Output of a DFT surrogate for known or invented materials.

compound	symmetry	case	functional	remark	donor level (0/+1) above E<sub>v</sub> [eV]
Bi2UO6	P21/c	interstitial U	ML-r²SCAN with HSE06 band edges	further charges may be stable	2.80
Na3CeY2S6	P6322	F on S's site	ML-r²SCAN+rVV10 with HSE06 band edges	further charges may be stable	2.27
Sr4Nb2O9	P63/m	Zr on Nb's site	ML-r²SCAN with HSE06 band edges	further charges may be stable	1.05
tetragonal Ge1 In1 Nb1 O6	#102	Sb substitutional on Ge	ML-DFT-HSE06	further charges may be stable	3.23
hexagonal Cu1 Se7 Si1 Tb3	#173	Ni substitutional on Cu	ML-DFT-HSE06	further charges may be stable; 4f levels left out	1.07
cubic Ba1 Se1	#225	H interstitial	ML-r²SCAN+rVV10 with HSE06 band edges	further charges may be stable	1.74
orthorhombic Cu2 I4 Zn1	#63	I interstitial	ML-r²SCAN+rVV10 with HSE06 band edges	further charges may be stable	0.58
cubic Mg1 Se8 Zn7	#216	Mn substitutional on Zn	ML-DD-RSH-CAM	further charges may be stable	0.09
tetragonal O4 Sn1 Ti1	#109	In substitutional on Sn	ML-r²SCAN with HSE06 band edges	further charges may be stable	0.23
tetragonal Cd2 Se1 Te1	#115	Gd substitutional on Cd	ML-r²SCAN+rVV10 with HSE06 band edges	further charges may be stable; 4f levels left out	1.33
tetragonal Ag1 Al1 Ba2 O4	#121	I substitutional on Ba	ML-DFT-HSE06	further charges may be stable	1.59
orthorhombic O5 Sn2 Zn1	#63	Fe substitutional on Zn	ML-DFT-HSE06	further charges may be stable	2.31
orthorhombic Cl1 F2 Pr1	#62	Sm substitutional on Pr	ML-r²SCAN+rVV10 with HSE06 band edges	further charges may be stable; 4f levels left out	1.07
triclinic Ba1 Ni3 Se4	#2	Br substitutional on Se	ML-DD-RSH-CAM	further charges may be stable	0.64
CoGeTe	Pbca	F on Te's site	ML-r²SCAN with HSE06 band edges	further charges may be stable	0.39
rhombohedral Ca1 Li12 O14 Ti1 Y2	#146	missing O atom	ML-DD-RSH-CAM	further charges may be stable	2.34
cubic S18 Ta3 V1	#199	As substitutional on S	ML-r²SCAN+rVV10 with HSE06 band edges	further charges may be stable	0.17
YGa7N8	Cm	Ga on N's site	ML-DFT-HSE06	further charges may be stable	1.80
orthorhombic As1 Au1 S1	#29	F substitutional on S	ML-r²SCAN+rVV10 with HSE06 band edges	further charges may be stable	0.36
In6WO12	R-3	Co on In's site	ML-r²SCAN with HSE06 band edges	further charges may be stable	1.41
Ba2CuBi	Fm-3m	Ba on Bi's site	ML-r²SCAN+rVV10 with HSE06 band edges	further charges may be stable	0.35
orthorhombic Ca3 N3 V1	#63	O substitutional on N	ML-r²SCAN with HSE06 band edges	further charges may be stable	1.32
Hg3MgSe4	I-42m	interstitial Hg	ML-DFT-HSE06	further charges may be stable	0.79
triclinic Ca1 Cl2 Mo3 Se4	#2	missing Se atom	ML-r²SCAN+rVV10 with HSE06 band edges	further charges may be stable	0.67